Properties predicted by machine learning for real and hypothetical materials

K2ScP2S7 (space group P-1) | ML-r2SCAN+rVV10 | bulk modulus 20.3 GPa
monoclinic BaAs2O4 (space group C2/m) | ML-HSEsol | estimated band gap 4.78 eV